ML estimates (not first-principles results).

With ML-HSE06 with spin–orbit coupling, we obtain for the junction between Si and Si₀.₄₀₆₂₅Ge₀.₅₆₂₅Sn₀.₀₃₁₂₅ on Si(001) (remark: this method failed a lab check) a hole barrier from the first layer into the second of -0.70 eV.

With ML-HSE06 with spin–orbit coupling, we obtain for AlP/Al0.125Ga0.875As on GaAs(001) (remark: this method failed a lab check) a hole barrier from the first layer into the second of -0.86 eV.

Calculations on the junction between AlAsP (31.25% P) and InAlAs (6.25% In) on Al₀.₃₁₂₅Ga₀.₆₈₇₅As(001) with ML-HSE06 with spin–orbit coupling (remark: this method failed a lab check) yield a hole barrier from the first layer into the second of -0.17 eV.

With ML-HSE06 with spin–orbit coupling, we obtain for the junction between InGaP (50% In) and InGaP (37.5% In) on In₀.₃₇₅Ga₀.₆₂₅As(001) (remark: this method failed a lab check) a hole barrier from the first layer into the second of -0.07 eV.

Calculations on the junction between AlAsSb (93.75% Sb) and In₀.₄₃₇₅Al₀.₅₆₂₅As₀.₁₈₇₅P₀.₈₁₂₅ on GaAs(001) with ML-HSE06 with spin–orbit coupling (remark: this method failed a lab check) yield a hole barrier from the first layer into the second of 1.32 eV.

With ML-HSE06 with spin–orbit coupling, we obtain for the junction between InAs and Zn₀.₃₇₅Cd₀.₆₂₅S₀.₄₃₇₅Se₀.₅₆₂₅ on GaSb(001) (remark: this method failed a lab check) a hole barrier from the first layer into the second of 0.79 eV.

With ML-HSE06 with spin–orbit coupling, we obtain for the junction between In₀.₂₅Al₀.₇₅As₀.₃₇₅Sb₀.₆₂₅ and InP on AlAs₀.₃₇₅Sb₀.₆₂₅(001) (remark: this method failed a lab check) a hole barrier from the first layer into the second of 0.60 eV.

Calculations on GaAs/In0.3125Al0.6875P on InP(001) with ML-HSE06 with spin–orbit coupling (remark: this method failed a lab check) yield a hole barrier from the first layer into the second of 0.71 eV.